According to ML-r²SCAN, GdDy3Fe4 (Pm) has an energy of formation of 0.05 eV/atom.
At the ML-r²SCAN+rVV10 level, Tl2Na2PaTe4 (C2/m) shows an energy of formation of -0.88 eV/atom.
At the ML-r²SCAN level, Au2Ni3Co2 (C2/m) shows an energy of formation of 0.10 eV/atom.
At the ML-r²SCAN+rVV10 level, Mn2Sc2S5 (R3m) shows an energy of formation of -1.67 eV/atom.
At the ML-HSEsol level, IrGaTe2 (Cmcm) shows an energy of formation of -0.31 eV/atom.
At the ML-r²SCAN+rVV10 level, ordered NaSnSb0.5P1.5 (C2) shows an energy of formation of -0.24 eV/atom.
According to ML-r²SCAN, BaMg3Zn (P63/mmc) has an energy of formation of -0.08 eV/atom.
According to ML-r²SCAN, Ti5CoZn4 (P4/mmm) has an energy of formation of -0.26 eV/atom.
At the ML-r²SCAN level, Li4Zn2GaNbSe8 (P-42m) shows an energy of formation of -1.02 eV/atom.
According to ML-r²SCAN+rVV10, CsRbSiTe2S (C2/m) has an energy of formation of -1.01 eV/atom.
At the ML-r²SCAN level, Gd3ONTe2 (Pnma) shows an energy of formation of -2.30 eV/atom.
At the ML-r²SCAN+rVV10 level, Th2TiSe6 (P-31m) shows an energy of formation of -1.64 eV/atom.